Estimates only: a machine-learned model predicted what each named method would give, and no value below is a calculation or measurement. Some random noise has been added.

Within ML-estimated HSE06, the pair stabilization energy (energy saved by combining two neutral defects into a neutral complex) for an extra Mn atom between lattice sites with the N_i defect as its nearest neighbour in germanium comes to 2.4 eV.
The ML-estimated HSE06 number for the pair binding strength (energy by which the neutral pair lies below its separate neutral constituents) of the nearest-neighbour configuration of the Au interstitial and the Zr interstitial in Ge is 1.6 eV.
Our ML-estimated HSE06 estimate of the neutral-pair binding energy for the first-neighbour pair formed by Sb on the Si sublattice and O at an interstitial site in SiGe is 0.1 eV.
In ML-estimated HSE06, the complex binding energy (sum of the two neutral formation energies minus that of the neutral pair) associated with the nearest-neighbour pair of the N interstitial and Be occupying one Ge site in SiGe, ordered as zinc blende (the real alloy is random) is 2.69 eV.
